README: all listed values are machine-learned estimates of what the stated method would give and should not be cited as calculations or measurements. Some random noise has been added.

The work of separation for Ag(001) in contact with rutile-type GeO2(100) across an interface containing 9.2 H atoms per square nanometre (remark: this method failed a lab check: a work of adhesion's change between two substrates), according to ML-r2SCAN+rVV10, is 0.4 J/m².
At the ML-r2SCAN level, the work of separation for an interface holding H impurities at 1.3e15 cm⁻² between Nb(110) and Nb2O5(111) (B-type pentoxide structure) (remark: not checked against measurements) is 0.9 J/m2.
With ML-r2SCAN, the work of separation for W(110) on TaN(110) (rock salt structure) with a sheet density of 4.9e14 Ti atoms per cm² between them (remark: not checked against measurements) is 3.9 J/m2.
Note on a film of Au(001) on Y2SiO5(-111) (X2 oxyorthosilicate structure) with Al at a coverage of 0.91 ML at the interface (remark: this method failed a lab check: a work of adhesion's change between two substrates): work of separation (relaxed separated slabs minus the joined interface, per unit area, with the impurity on its preferred side) with ML-r2SCAN+rVV10 is about 1.4 J/m².
